Rough figures, taken from calculations and perturbed at random

Crystal	Case	Method	Remark	Migration energy (within the (0 0 1) plane) [eV]
La2O3	interstitially diffusing As [-1], hexagonal	approximate r2SCAN	The lowest form's or the saddle's largest moves, in the smaller cell and then in HSE06, add up to over 0.8 Å, so HSE06's value is less sure	0.79